These calculated values have been blurred a little, so none is exact

Vacancy-assisted diffusion of substitutional nickel on tantalum sites in tantalum (Ta) (Im-3m) (bcc) was studied in approximate DFT (r2SCAN), where its three-dimensional migration energy equals 1.6 eV. Within approximate hybrid DFT (HSE06), diffusion of interstitial hydrogen in germanium dioxide (GeO2) (P3121) (α-quartz, 1+ charge state) is found to have a three-dimensional migration energy of 0.24 eV. Within approximate hybrid DFT (HSE06), diffusion of interstitial nitrogen in YAG (Y3Al5O12) (Ia-3d) (garnet, 3+ charge state) is found to have a three-dimensional migration energy of 1.7 eV. Within approximate DFT (r2SCAN), diffusion of interstitial germanium in aluminum nitride (AlN) (P63mc) (wurtzite, neutral charge state) is found to have a migration energy for two-dimensional diffusion in the (0 0 1) plane of 1.26 eV. Vacancy-assisted diffusion of substitutional indium on titanium sites in titanium nitride (TiN) (Fm-3m) (rock-salt) was studied in approximate DFT (r2SCAN), where its three-dimensional migration energy equals 3.71 eV. Diffusion of interstitial hafnium in gallium oxide (Ga2O3) (C2/m) (β-phase, 4+ charge state) was studied in approximate DFT (r2SCAN) (remark: In r2SCAN a form with the displaced host atom further from the guest, or the host further rearranged, lies up to 0.4 eV below the lowest compact form), where its E_m along [0 0 1] equals 0.84 eV. Within approximate DFT (r2SCAN), diffusion of interstitial oxygen in titanium (Ti) (P63/mmc) (hcp) is found to have a three-dimensional migration energy of 2.21 eV. Within approximate hybrid DFT (HSE06), diffusion of interstitial phosphorus in zinc telluride (ZnTe) (F-43m) (zinc-blende, 1- charge state) (remark: The final single points moved r2SCAN's barrier by -0.15 eV, so it depends on the k-points, or on which electronic state a run finds) is found to have a migration barrier at least along [1 0 -1] of 0.74 eV. Diffusion of interstitial sulfur in hafnium oxide (HfO2) (Pca21) (polar orthorhombic, 2+ charge state) was studied in approximate DFT (r2SCAN), where its E_m along [0 0 1] equals 0.7 eV. Within approximate hybrid DFT (HSE06), diffusion of interstitial bromine in zinc selenide (ZnSe) (F-43m) (zinc-blende, 1+ charge state) is found to have a three-dimensional migration energy of 0.38 eV. Within approximate DFT (r2SCAN), vacancy-assisted diffusion of substitutional zirconium on gallium sites in gallium antimonide (GaSb) (F-43m) (zinc-blende, 2- charge state) is found to have a migration barrier at least along [1 2 -1] of 1.33 eV. Within approximate DFT (r2SCAN), vacancy-assisted diffusion of substitutional selenium on arsenic sites in boron arsenide (BAs) (F-43m) (zinc-blende, neutral charge state) (remark: In r2SCAN the search met a form with two or more host atoms on other elements' sites, 4.9 eV under the path's top; The r2SCAN search in 64 sites also met a path whose top is at only about 6.1 eV; The program warned of unstable_filling at the lowest form or on the highest hop, so an electronic state may not be the lowest; At the highest saddle the closed shell isn't the lowest electronic state) is found to have a three-dimensional migration energy of 6.74 eV. Within approximate DFT (r2SCAN), Au migration by the vacancy mechanism in Ag (Fm-3m) (fcc, on Ag's site, paired with a vacancy of Ag) is found to have a three-dimensional migration energy of 1.27 eV. Vacancy-assisted diffusion of substitutional calcium on yttrium sites in yttrium oxide (Y2O3) (Ia-3) (bixbyite, 4- charge state) was studied in approximate DFT (r2SCAN) (remark: The guest and the vacancy have formal charges of one sign, so they may repel, and be kept together only by the definition), where its three-dimensional migration energy equals 2.62 eV. Diffusion of interstitial magnesium in disilicon dinitride oxide (Si2N2O) (Cmc21) (orthorhombic, 2+ charge state) was studied in approximate hybrid DFT (HSE06), where its E_m along [0 0 1] equals 0.64 eV. Within approximate DFT (r2SCAN), vacancy-assisted diffusion of substitutional boron on silicon sites in nickel monosilicide (NiSi) (Pnma) (orthorhombic) is found to have an E_m along [0 1 0] of 0.89 eV. Diffusion of interstitial nitrogen in ordered Hf0.5Zr0.5O2 (Pc) (ordered ferroelectric, 3- charge state) was studied in approximate DFT (r2SCAN), where its E_m along [1 0 0] equals 1.49 eV. Within approximate DFT (r2SCAN), diffusion of interstitial helium in zirconium nitride (ZrN) (Fm-3m) (rock-salt) is found to have a three-dimensional migration energy of 1 eV. Within approximate DFT (r2SCAN), diffusion of interstitial vanadium in aluminum arsenide (AlAs) (F-43m) (zinc-blende, 2+ charge state, unpaired electrons: 3) is found to have a three-dimensional migration energy of 1.63 eV. Within approximate DFT (r2SCAN), diffusion of interstitial tantalum in alumina (Al2O3) (C2/m) (θ-phase, 2+ charge state, unpaired electrons: 1) is found to have an E_m along [0 0 1] of 1.11 eV. Within approximate DFT (r2SCAN), Ti migration by the vacancy mechanism in Pt (Fm-3m) (fcc, on Pt's site, paired with a vacancy of Pt) (remark: The lowest form has the vacancy as far from the guest as the definition allows, so they may repel, and be kept together only by the definition) is found to have a three-dimensional migration energy of 1.49 eV. Within approximate DFT (r2SCAN), diffusion of interstitial antimony in zinc sulfide (ZnS) (F-43m) (zinc-blende, 1+ charge state) is found to have a three-dimensional migration energy of 0.45 eV. Within approximate DFT (r2SCAN), Cu migration by the vacancy mechanism in Ni (Fm-3m) (fcc, on Ni's site, paired with a vacancy of Ni) is found to have a three-dimensional migration energy of 1.08 eV. Within approximate DFT (r2SCAN), diffusion of interstitial chromium in tungsten diselenide (WSe2) (P63/mmc) (bulk 2H, 1+ charge state, unpaired electrons: 5) is found to have a migration energy for two-dimensional diffusion in the (0 0 1) plane of 1.01 eV. Diffusion of interstitial chromium in strontium titanate (SrTiO3) (I4/mcm) (tetragonal, 2+ charge state, unpaired electrons: 4) was studied in approximate DFT (r2SCAN) (remark: The search reached its limit of time before it had tried every likely hop, so a lower path is likelier than usual; The lowest form's or the saddle's largest moves, in the smaller cell and then in HSE06, add up to over 0.8 Å, so HSE06's value is less sure), where its three-dimensional migration energy equals 1.74 eV. Ca migration by the interstitial mechanism in CdTe (F-43m) (zinc-blende, charge +2) was studied in approximate DFT (r2SCAN), where its three-dimensional migration energy equals 1.45 eV. Within approximate DFT (r2SCAN), vacancy-assisted diffusion of substitutional zirconium on tantalum sites in tantalum nitride (TaN) (P-6m2) (WC-type) is found to have a three-dimensional migration energy of 4.18 eV. Within approximate DFT (r2SCAN), S migration by the vacancy mechanism in ZrO2 (P21/c) (monoclinic, on O's site, paired with a vacancy of O, charge 0) (remark: In HSE06, in the smaller cell, the end of a hop relaxed to below the form that HSE06's barrier counts from, so that barrier may be too low by about 0.1 eV) is found to have an E_m along [0 1 0] of 2.33 eV. Within approximate DFT (r2SCAN), diffusion of interstitial hydrogen in calcium fluoride (CaF2) (Fm-3m) (fluorite-type, 1- charge state) is found to have a three-dimensional migration energy of 0.52 eV. Diffusion of interstitial gold in silica (SiO2) (P3221) (α-quartz, 1- charge state) was studied in approximate DFT (r2SCAN), where its E_m along [0 0 1] equals 0.3 eV. Diffusion of interstitial hydrogen in gallium phosphide (GaP) (F-43m) (zinc-blende, 1- charge state) was studied in approximate DFT (r2SCAN), where its three-dimensional migration energy equals 0.72 eV. Vacancy-assisted diffusion of substitutional titanium on nickel sites in nickel disilicide (NiSi2) (Fm-3m) (fluorite-type) was studied in approximate DFT (r2SCAN) (remark: In r2SCAN the search met a form with two or more host atoms on other elements' sites, 1.3 eV under the path's top; The r2SCAN search in 96 sites also met a path whose top is at only about 2.2 eV), where its migration barrier at least along [1 0 1] equals 2.9 eV.